Calculated results with some random noise added

compound	system	theory	binding energy for Fermi energy at the valence band edge (positive means attraction) [eV]
4H-SiC	B at the Si position neighboring vanadium at the Si position	approximate HSE06	0.22